A machine-learned model estimated all of the following values to approximate the stated functional; they are not calculations or measurements. Some random noise has been added.

This section concerns the Cu interstitial sitting between the MoNi3 film and the Ge(111) surface (remark: an idealized interface), whose interfacial dopant segregation energy in estimated r2SCAN is about -1.4 eV.
The table lists the estimated r2SCAN segregation energy (best interface site versus semiconductor bulk, negative values favour pile-up) for a single Pt interstitial sitting between the MgGa2 film and the Si(111) surface (remark: an idealized interface) as about -2.1 eV.
Turning to the VGe2 (CrSi2 type)/Si(110) interface with a single S interstitial (remark: an idealized interface), the estimated r2SCAN dopant segregation energy (best interface site relative to the semiconductor interior, negative if the interface is preferred) amounts to about -3.12 eV.
The estimated r2SCAN value of the energy of segregation (dopant at the optimal interface site minus dopant in the semiconductor) for interstitial Zr in the interfacial region of Pb/Si(001) (remark: an idealized interface) is about -1.7 eV.
What does estimated r2SCAN give for the interfacial segregation energy (energy at the preferred interface site, taking the semiconductor interior as zero) of S at a site normally held by Ge at the C49-TiSi2/Ge(001) interface (remark: an idealized interface)? -3.9 eV.
For a system consisting of Zn at a site normally held by Ge at the interface of Ge(001) with an overlayer of VSi2 (CrSi2 type) (remark: an idealized interface), the estimated r2SCAN dopant segregation energy is -0.3 eV.
Estimated interfacial dopant segregation energy for the VGe2 (CrSi2 type)/Si(001) heterointerface hosting one As atom in place of a host Si atom (remark: an idealized interface) (estimated r2SCAN): about -0.7 eV.
The best-site segregation energy (interface minus semiconductor interior) for substitutional As at an interface site in the Hf5Ge3 (Mn5Si3 type)/Ge(111) stack (remark: an idealized interface), according to estimated r2SCAN, is -1.5 eV.
At the estimated r2SCAN level, the minimum segregation energy (interface minus semiconductor interior, at the most favourable site) for Bi occupying one Ge site at the junction of Ag3Sn and Ge(001) (remark: an idealized interface) is about -1.75 eV.
In the estimated r2SCAN description of the ScRh3/Si(110) heterointerface hosting a single Ta interstitial (remark: an idealized interface), the bulk-to-interface transfer energy (dopant energy at the best interface site minus that in the semiconductor) is about -3.39 eV.
In the case of an interface between Zr and Si(111) containing Sb at a site normally held by Si (remark: an idealized interface), the dopant segregation energy from estimated r2SCAN is -1.3 eV.
When an interface between Tl (hcp) and Ge(110) containing Be substituting for Ge (remark: an idealized interface) is treated with estimated r2SCAN, the segregation energy (minimum dopant energy over interface sites minus its energy within the semiconductor) is -0.7 eV.
